Estimates from a network trained on simulations for real and hypothetical materials (not simulated directly):

Within ML-r2SCAN meta-GGA, orthorhombic C3Lu2Ti (space group Immm, No. 71) is found to have an average linear thermal expansivity at T = 300 K of 7 ppm/K.
Lu4V2O9 (space group P-3c1) was studied in ML-r2SCAN+U, where its average linear thermal expansivity at T = 300 K equals 7 ppm/K.
monoclinic OsPtSi2 (space group P21, No. 4) was studied in ML-r2SCAN, quasi-harmonic to first order, where its average linear CTE at 300 K (r2SCAN) equals 6 ppm/K.
Within ML-r2SCAN, quasi-harmonic to first order, V6FeBiSb2 (space group P-1) is found to have an average linear CTE at 300 K (r2SCAN) of 12 ppm/K.
Ag4MoO5 (space group P-1) was studied in ML-r2SCAN, quasi-harmonic to first order, where its average linear CTE at 300 K (r2SCAN) equals 15 ppm/K.
Zr2Ga4C5 (space group R-3m) was studied in ML-r2SCAN, quasi-harmonic to first order, where its average linear CTE at 300 K (r2SCAN) equals 7 ppm/K.
monoclinic LaO3Sc (space group Pc, No. 7) was studied in ML-r2SCAN, quasi-harmonic to first order, where its average linear CTE at 300 K (r2SCAN) equals 8 ppm/K.
Within ML-r2SCAN meta-GGA, orthorhombic B2DyFe5 (space group Immm, No. 71) is found to have an average linear thermal expansivity at T = 300 K of 9 ppm/K.